Crystal  Symmetry  System  Theory  Energy to exchange two nearby atoms [eV]
barium yttrium oxide (BaY<sub>2</sub>O<sub>4</sub>)  Fd-3m  one barium and one yttrium atom with their lattice sites swapped, charge: 0  ML-r2SCAN meta-GGA  1.55